Machine-learning estimates, not calculations

monoclinic hafnium(IV) oxide, C–Ta complex (C_Hf–Ta_Hf) / estimated hybrid DFT (HSE06) / pair binding energy ((C_Hf–Ta_Hf)⁵⁻ from C_Hf⁴⁻ + Ta_Hf⁻, positive means attraction): 0.51 eV
carborundum (SiC) (F-43m, #216), interstitial vanadium diffusion, 3C, neutral / surrogate DFT (r2SCAN) / migration barrier: 2.58 eV
monoclinic zirconium(IV) oxide, Be–Na complex (Be_Zr–Na_i) / ML-estimated hybrid DFT (HSE06) / pair binding energy ((Be_Zr–Na_i)⁺ from Be_Zr⁰ + Na_i⁺, positive means attraction): 1.13 eV
wurtzite AlN (P63mc), Mn on Al's site next to Ta on Al's site / surrogate hybrid DFT (HSE06) / pair binding energy ((Mn_Al–Ta_Al)²⁻ from Mn_Al⁻ + Ta_Al⁻, positive means attraction): 0.42 eV